Surrogate-model predictions

hexagonal NbSi2(0001) grown on Mn5Si3-type Y5Si3(10-10) by ML-predicted r²SCAN+rVV10 -> W_sep 3.05 J/m²
Cu3Au(111) on a NaCl(001) (rock salt type) substrate by ML-predicted r²SCAN+rVV10 (remark: this method failed a lab check: a work of adhesion's change between two substrates) -> W_sep 0.44 J/m²
hexagonal MoC(10-10) grown on orthorhombic FeAl3Si2(001) by ML-predicted r²SCAN+rVV10 -> W_sep 3.47 J/m²
cubic KMgF3(110) grown on rhombohedral TlBiS2(0001) by ML-predicted r²SCAN+rVV10 -> W_sep 0.22 J/m²
pyrite-type PdAs2(110) grown on cubic TiRu(110) by ML-predicted r²SCAN+rVV10 -> W_sep 3.24 J/m²
Pm-3m VIr3(100) on P63/mmc Er(10-10) by ML-predicted r²SCAN+rVV10 -> W_sep 4.85 J/m²
D022 NbGa3(101) grown on orthorhombic BaGeO3(001) by ML-predicted r²SCAN+rVV10 (remark: this method failed a lab check: work of separation) -> W_sep 0.81 J/m²
fcc Au(111) grown on orthorhombic ThS2(100) by ML-predicted r²SCAN+rVV10 (remark: this method failed a lab check: work of separation) -> W_sep 0.69 J/m²
tetragonal TiAl(001) grown on orthorhombic Ir3Si4(100) by ML-predicted r²SCAN+rVV10 -> W_sep 4.45 J/m²
P-62m TaN(10-10) on Pm-3m HfRu(110) by ML-predicted r²SCAN+rVV10 -> W_sep 4.22 J/m²
trigonal Zr5Te6(10-11) grown on cubic CoAl(110) by ML-predicted r²SCAN+rVV10 -> W_sep 1.28 J/m²
cubic ZrMo2(111) grown on rhombohedral Ba2PCl(0001) by ML-predicted r²SCAN+rVV10 (remark: this method failed a lab check: work of separation) -> W_sep 1.01 J/m²